compound; symmetry; method; remark; result
K2NaGaAs2; No. 72; ML-r2SCANh; without LO-TO splitting; top zone-centre optical mode 235 cm^-1
SnO(SeO3); Ima2; ML-r²SCAN; -; B0 63 GPa